Machine-learning estimates, not calculations

The complex formed by a C-on-O substitution and a Sc-on-Si substitution in alpha-quartz silicon dioxide in P3_221, no. 154 was studied in estimated HSE06, where its pair binding energy for C(O)¹⁻ + Sc(Si)¹⁻ ⇌ (C(O)-Sc(Si))²⁻ (> 0 is attractive) equals -0.86 eV. Within ML-predicted HSE06, Ti on Ga's site next to interstitial H in beta-Ga2O3 in C2/m is found to have a pair binding energy for n-type limit, E_F = E_c (> 0 is attractive) of 0.02 eV.